Learned estimates of DFT results for real and hypothetical materials:

A (100) slab of CrF2 (chromium(II) fluoride) in Pnnm (from the bulk band edges) was studied in ML-r²SCAN+U, where its ionization energy equals 5.80 eV.
Within ML-HSE06 hybrid DFT, the (001) surface of La2Pu4O11 in C2/c (from the bulk band edges) is found to have an ionization energy of 5.93 eV.
the (01-11) BaSrU2O8 surface in P-3 (from the bulk band edges) was studied in ML-HSE06 hybrid DFT, where its ionization energy equals 7.32 eV.
Within ML-r2SCAN meta-GGA, the (101) Sr4P2O surface in I4/mmm (from the bulk band edges) is found to have an ionization energy of 2.42 eV.
Within ML-r²SCAN+U, the (112) Ba3Sr6CuPb2F24 surface in I4/mmm (from the bulk band edges) is found to have an ionization energy of 6.29 eV.
the (10-10) Ba3(InO3)As surface in P63/mmc (from the bulk band edges) was studied in ML-HSE06 hybrid DFT, where its ionization energy equals 2.90 eV.
The (001) surface of MnRe2O5 in C2/c (from the bulk band edges) was studied in ML-HSE06 hybrid DFT, where its ionization energy equals 5.02 eV.
the (10-11) Mg3WO6 surface in R-3 (from the bulk band edges) was studied in ML-r2SCAN meta-GGA, where its ionization energy equals 6.91 eV.